calcium tin tungsten oxide CaSnWO6 (P312, trigonal) / ML-r2SCAN + spin-orbit coupling / conduction spin splitting coefficient α: 0.0858 eV Å
magnesium phosphide MgP2 (C2/c, monoclinic) / ML-r2SCAN + spin-orbit coupling / conduction spin splitting coefficient α: 0.0000 eV Å
Ag3TeI (R3, rhombohedral) / ML-r2SCAN + spin-orbit coupling / conduction spin splitting coefficient α: 0.3753 eV Å
Li3Ga(PO4)2 (P-1, triclinic) / ML-r2SCAN + spin-orbit coupling / conduction spin splitting coefficient α: 0.0000 eV Å
Cs4MnTl2Cd3Br14 (P4/nmm, tetragonal) / ML-r2SCAN + spin-orbit coupling / conduction spin splitting coefficient α: 0.0000 eV Å
RbZnPO4 (P2_1/c, monoclinic) / ML-r2SCAN + spin-orbit coupling / conduction spin splitting coefficient α: 0.0000 eV Å
magnesium manganese fluoride MgMnF6 (R-3, rhombohedral) / ML-r2SCAN + spin-orbit coupling / conduction spin splitting coefficient α: 0.0000 eV Å
zinc indium nitride Zn6In5N9 (Pmm2, orthorhombic) / ML-r2SCAN + spin-orbit coupling / conduction spin splitting coefficient α: 0.1157 eV Å
magnesium zirconium zinc oxide MgZr12Zn2O27 (I-42m, tetragonal) / ML-r2SCAN + spin-orbit coupling / conduction spin splitting coefficient α: 0.0503 eV Å
KGa(CO3)2 (R-3, rhombohedral) / ML-r2SCAN + spin-orbit coupling / conduction spin splitting coefficient α: 0.0000 eV Å
cesium sodium tin arsenide CsNaSnAs2 (C2/m, monoclinic) / ML-r2SCAN + spin-orbit coupling / conduction spin splitting coefficient α: 0.0000 eV Å
CsMgP (P4/nmm) / ML-r2SCAN + spin-orbit coupling / conduction spin splitting coefficient α: 0.0000 eV Å
BeP2N4 (Cc, monoclinic) / ML-r2SCAN + spin-orbit coupling / conduction spin splitting coefficient α: 0.0596 eV Å
C22H28N6O8Cu (P-1, triclinic) / ML-r2SCAN + spin-orbit coupling / conduction spin splitting coefficient α: 0.0000 eV Å
strontium carbide SrC2 (I4/mmm, tetragonal) / ML-r2SCAN + spin-orbit coupling / conduction spin splitting coefficient α: 0.0000 eV Å
lithium lutetium niobium oxide LiLu2NbO6 (P2_1/c, monoclinic) / ML-r2SCAN + spin-orbit coupling / conduction spin splitting coefficient α: 0.0000 eV Å
calcium bismuth phosphide Ca6Bi3P (P2_1/c, monoclinic) / ML-r2SCAN + spin-orbit coupling / conduction spin splitting coefficient α: 0.0000 eV Å
PtS (P-1) / ML-r2SCAN + spin-orbit coupling / conduction spin splitting coefficient α: 0.0000 eV Å
Tl2MnIBr3 (I4mm, tetragonal) / ML-r2SCAN + spin-orbit coupling / conduction spin splitting coefficient α: 0.1637 eV Å
rubidium lanthanum lutetium oxide Rb3La2LuO6 (C2/m, monoclinic) / ML-r2SCAN + spin-orbit coupling / conduction spin splitting coefficient α: 0.0000 eV Å
sodium thallium oxide NaTlO2 (R3m, rhombohedral) / ML-r2SCAN + spin-orbit coupling / conduction spin splitting coefficient α: 0.0871 eV Å
YPTeS3 (P-1, triclinic) / ML-r2SCAN + spin-orbit coupling / conduction spin splitting coefficient α: 0.0000 eV Å
Y14Ge4O29F5 (P1, triclinic) / ML-r2SCAN + spin-orbit coupling / conduction spin splitting coefficient α: 0.0620 eV Å
C4H2N2NiO5S (P2_1, monoclinic) / ML-r2SCAN + spin-orbit coupling / conduction spin splitting coefficient α: 0.0666 eV Å
lead magnesium selenide PbMgSe2 (R-3m, rhombohedral) / ML-r2SCAN + spin-orbit coupling / conduction spin splitting coefficient α: 0.0000 eV Å
HgAl2TeO3 (P1) / ML-r2SCAN + spin-orbit coupling / conduction spin splitting coefficient α: 0.3027 eV Å
Cu2ZnSiTe3S (Cm, monoclinic) / ML-r2SCAN + spin-orbit coupling / conduction spin splitting coefficient α: 0.6018 eV Å
lead lanthanum selenide Pb2La2Se5 (P-3m1, trigonal) / ML-r2SCAN + spin-orbit coupling / conduction spin splitting coefficient α: 0.0000 eV Å
barium zinc phosphide Ba2ZnP2 (Cmc2_1, orthorhombic) / ML-r2SCAN + spin-orbit coupling / conduction spin splitting coefficient α: 0.0974 eV Å
Fr6Hf2ZrSc6Se18 (C2, monoclinic) / ML-r2SCAN + spin-orbit coupling / conduction spin splitting coefficient α: 0.0846 eV Å
rubidium thallium gallium chloride RbTlGa2Cl8 (R-3, rhombohedral) / ML-r2SCAN + spin-orbit coupling / conduction spin splitting coefficient α: 0.0000 eV Å
calcium hafnium selenide Ca6HfSe8 (Fm-3m, cubic) / ML-r2SCAN + spin-orbit coupling / conduction spin splitting coefficient α: 0.0000 eV Å